Approximate values from a learned model for possibly hypothetical materials (not simulated directly):

Calculations on a-Hf0.55Al0.25Si0.2O1.58N0.2 with ML-r²SCAN with HSE06's shift (remark: a learned potential made the glass; this method failed a lab check) yield a predicted E_g (Tauc) of 4.75 eV.

Calculations on AgRhLa2C (P4/mmm, tetragonal) with ML-DFT (r2SCAN) yield an ω_p of 3.89 eV.

With an ML model of the study of adsorption in HSE06+D4 (starting from r²SCAN's structures), we obtain for the Y5Ge3(11-22) surface (P63/mcm, hexagonal) an OH adsorption energy (HSE06+D4) of -2.94 eV.

With ML-DFT (r2SCAN), we obtain for SnRu2P (P6/mmm, hexagonal) an ω_p of 4.74 eV.

With ML-r²SCAN+rVV10, we obtain for Ti3RuPd2SiP2 (Amm2) a K_0 of 201 GPa.

With ML-DFT (r2SCAN), we obtain for Ga2O2Se (P-4, tetragonal) a direction-averaged coefficient of linear thermal expansion (CLTE) at 300 K of 5.9 ppm/°C.

With ML-r²SCAN, from the Fermi surface, we obtain for Ga21In3Sr2Ba14Ge8 (Cm, monoclinic) an average plasma frequency of 1.70 eV.

Calculations on Al7Ti (P4/mmm, tetragonal) with ML-DFT (r2SCAN) yield a modulus of elasticity in shear of 43.6 GPa.

Calculations on Sn2Cd3Mg3Ge4As12 (I-4, tetragonal) with ML-hybrid DFT (HSE06) yield a high-frequency dielectric constant ε_∞ of 10.9.

With ML-r²SCAN+rVV10, we obtain for amorphous La69Al30Ti1 oxide (remark: a learned potential made the glass) a ΔE_f of -3.58 eV atom⁻¹.

With ML-r²SCAN on a learned potential's paths, we obtain for migration of the manganese interstitial in Mn7Ba9O21 (R-3c, rhombohedral) (ion charge: 2, path: the easiest) a migration energy barrier of 1.41 eV.

Calculations on the In0.0625Al0.5625Ga0.375N/In0.3125Al0.4375Ga0.25N interface on ZnO(0001) with ML-HSE06+SOC (remark: this method failed a lab check) yield a band offset CBM(In0.3125Al0.4375Ga0.25N) − CBM(In0.0625Al0.5625Ga0.375N) of -0.79 eV.

With ML-r²SCAN+rVV10, we obtain for zinc-blende zinc telluride (110) on a rhombohedral RbNdSe2(10-14) substrate (remark: this method failed a lab check) an ideal work of separation of 0.37 J/m2.

With ML-DFT (r2SCAN), we obtain for the (100) surface of LiZr2N3 (Immm) (from the bulk band edges) an E_vac − E_VBM of 4.34 eV.

Calculations on Pd9Mn2Te (P4/mmm, tetragonal) with ML-DFT (r2SCAN) yield an E_form of -0.31 eV atom⁻¹.

With ML-r²SCAN+rVV10, we obtain for Na5Nd3Bi2O10 (P-1) an effective mass (holes) of 1.91 m₀.

With ML-hybrid DFT (HSE06), we obtain for a-Se64Si24As12 (remark: a learned potential made the glass) a predicted bandgap without tail states of 2.77 eV.

With an ML model of a learned potential, we obtain for amorphous Y2O3/La2O3-doped SiO2 (17.1 mol% Y2O3 and 4.9 mol% La2O3) a density ρ of 3.44 g/cm3.

With ML-DFT (r2SCAN), we obtain for Pr3O4Cl (Cmcm) a low-frequency dielectric constant of 13.8.

With ML-hybrid DFT (HSE06), we obtain for Cd4S3Se (I-42m) an E_form of -0.76 eV atom⁻¹.

Calculations on TiN(001) on MgSiN2(100) (β-NaFeO2 structure) with ML-r²SCAN+rVV10 (remark: this method failed a lab check) yield an ideal work of separation of 1.60 J/m2.

With ML-DFT (r2SCAN), we obtain for CuAl on ZnO(0001) an interface energy of -2.79 J/m2.

With ML-r²SCAN with HSE06 band edges, we obtain for NbAu2 on top of silicon(110), with segregated Te (remark: this method failed a lab check) a φ_Bn of 0.35 eV.

Calculations on monolayer GaS on ZrC(100) with ML-r²SCAN+rVV10 with HSE06 band edges (remark: this method failed a lab check) yield a φ_Bn of 0.35 eV.

Calculations on Ba0.5Sr0.5ZrO3/K0.5Na0.5NbO3 on SrTiO3(001) with an ML model of a dielectric-dependent hybrid+SOC (remark: this method failed a lab check) yield a band offset VBM(Ba0.5Sr0.5ZrO3) − VBM(K0.5Na0.5NbO3) of -0.26 eV.

With ML-DFT (r2SCAN), we obtain for Nb and Lu on each other's sites in NbLuSr2O6 double perovskite (charge: 0) a ΔE for site exchange of a nearby atom pair of 1.35 eV.

Calculations on a tin gate on a-HfSiO4 with ML-DFT (r2SCAN) (remark: a learned potential made the glass) yield a work of separation with slabs frozen at the interface geometry of 0.26 J/m2.

Calculations on ordered ScGa0.5Al0.5 (P4/mmm, tetragonal) with ML-DFT (r2SCAN) yield an E_form of -0.56 eV atom⁻¹.

With ML-RPBE, we obtain for the In5Si(131) surface (Cmmm, orthorhombic) an E_ads(N) from RPBE of 0.40 eV.

Calculations on single-layer molybdenum disulfide supported on AuIn2(111) with ML-r²SCAN+rVV10 yield an unrelaxed interfacial cleavage energy of 0.47 J/m2.

With ML-r²SCANh, we obtain for AuNbP2O8 (C2/m, monoclinic) a predicted VBM–CBM gap of 2.57 eV.

Calculations on V in Rh at 500 K with ML-DFT (r2SCAN) yield a grain boundary segregation free energy of -0.13 eV.